Task: estimate the ML-r2SCAN+U+rVV10 result for K2TlPuCl6 (P21/c, No. 14).
Answer: hole density of states mass 19.4 m_e

Task: estimate the ML-r2SCAN result for LiMgCr4S8 (F-43m).
Answer: elastic constant (C11) 108 GPa

Task: estimate the ML-r2SCAN result for Zr2FeGe3 (Fmmm, No. 69).
Answer: reflectance (450 nm) 48.9 %

Q: What does ML-r2SCAN+rVV10 give for a fcc Ni(100)/monoclinic Lu2WO6(001) stack?
A: The interface dipole is 0.67 eV.

Q: What does ML-r2SCAN+rVV10 and r2SCAN give for RbMg4As3 (Pmm2, No. 25)?
A: The electron polaron mass is 0.290 m_e.

Task: estimate the ML-r2SCAN shifted to the HSE06 gap result for K2AuNpO6 (C2/m, No. 12).
Answer: direct absorption at 589 nm 0.0 per μm

Q: What does ML-r2SCAN shifted to the HSE06 gap give for Cu2NiO4 (I41/a, No. 88)?
A: The refractive index at 589 nm is 4.29.

Q: What does ML-r2SCAN+U give for CrSrReO6 (P42nm) (at 300 K)?
A: The frequency below which heat is carried (50%) is 63.2 cm-1.